Machine-learning estimates

With ML-r2SCAN+rVV10 with HSE06 band edges, we obtain for the Cl_As defect in MgBeSn2As4 in #82 (growth conditions giving the lowest defect formation energy) (remark: further charges may be stable) a defect formation energy with E_F halfway between the VBM and CBM of 1.72 eV.
Calculations on the Ni_i defect in SrGe2 in #62 (growth conditions giving the lowest defect formation energy) with ML-r2SCAN with HSE06 band edges (remark: further charges may be stable) yield a defect formation energy with E_F halfway between the VBM and CBM of 1.44 eV.
Calculations on K4ScAl9O17 in #1 with ML-r2SCAN (remark: without LO-TO splitting) yield a highest phonon wavenumber at q = 0 (without LO–TO splitting) of 972 cm-1.
Calculations on amorphous Ge24Si10Te66 with ML-r2SCAN+rVV10 (remark: a learned potential made the glass) yield a volumetric mass density of 5.07 g/cm³.
Calculations on migration of the La interstitial in LaPdSb in #216 (path: the easiest) with ML-r2SCAN on a learned potential's paths yield a barrier height for migration of 1.27 eV.
With ML-r2SCAN, we obtain for the V_Sc^0 defect in Sc5Te8 in #166 (scandium chemical potential at its upper limit) a formation energy E_f of 5.17 eV.
Calculations on the Ga2O3 (11−20) (corundum type)/Pt3Sn (111) interface with ML-r2SCAN+rVV10 with HSE06 band edges yield an E_c − E_F at the interface of 1.04 eV.
Calculations on amorphous As12S46Te42 with ML-r2SCAN+D3 (remark: a learned potential made the glass) yield a predicted gap without tail states of 1.16 eV.